Estimates from a network trained on simulations (not first-principles results)

[ML-DFT (r2SCAN)] CaAgGeF8 (space group C222_1): vibrational free energy at 50 K = 52 meV/atom
[ML-r2SCAN+rVV10] Er3As2Te (space group P-3m1): vibrational free energy at 50 K = 23 meV/atom
[ML-r2SCAN+rVV10] CaMgZn4Hg2O8 (space group C2): vibrational free energy at 50 K = 55 meV/atom
[ML-DFT (r2SCAN)] MnGa2(BO3)2 (space group P-1): vibrational free energy at 50 K = 92 meV/atom
[ML-DFT (r2SCAN)] TiPt5As (space group P4/mmm): vibrational free energy at 50 K = 24 meV/atom
[ML-DFT (r2SCAN)] Mg2Sc2C3Se3S5 (space group P-3m1): vibrational free energy at 50 K = 55 meV/atom
[ML-DFT (r2SCAN)] calcium aluminum pentahydride (CaAlH5) (space group Pna2_1): vibrational free energy at 50 K = 154 meV/atom
[ML-DFT (r2SCAN)] ScNiSn (space group Pnma): vibrational free energy at 50 K = 29 meV/atom